These calculated values have been blurred a little, so none is exact.

Within the approximate r2SCAN meta-GGA approximation, the metastable (0/+) donor level above the valence band for Si on Hf's site next to a vacancy of O in HfSiO4 (I41/amd) takes the value 3.16 eV.
The short answer is that the approximate PBE0 metastable (2−/−) double acceptor level above the valence band for a N-site vacancy complexed with a Si-on-N antisite in beta-silicon nitride is 3.45 eV.
The approximate HSE06 hybrid DFT result for the metastable (5−/4−) transition level above the valence band of a H interstitial complexed with a Hf-site vacancy in HZO (No. 7, ordered alloy) (remark: v_Hf–H_i(-5) may not be converged) is about 4.6 eV.
With the approximate r2SCAN meta-GGA functional, the metastable (3−/2−) triple acceptor level above the valence band for a Sn-for-Hf substitution complexed with a Ba-for-Hf substitution in monoclinic hafnium oxide (No. 14) works out to 4.96 eV.
